Estimated by a model fitted to DFT

## P-62m TaN(11-20) on P4/nmm LaOCl(001)
ML-predicted r2SCAN+rVV10 results
remark: this method failed a lab check: work of separation
ideal work of separation: 0.33 J/m2

## NdZn(100) on top of SiTe<sub>2</sub>(01-11)
ML-predicted r2SCAN+rVV10 results
ideal work of separation: 2.39 J/m2

## Mo(110) on B-ended ScB2(11−21) (aluminium diboride structure)
ML-predicted r2SCAN+rVV10 results
remark: this method has passed no lab check, and failed one on pairs that react
ideal work of separation: 4.9 J/m2

## Ce(111) on NiSi(111)
ML-predicted r2SCAN+rVV10 results
remark: this method has passed no lab check, and failed one on pairs that react
ideal work of separation: 3.21 J/m2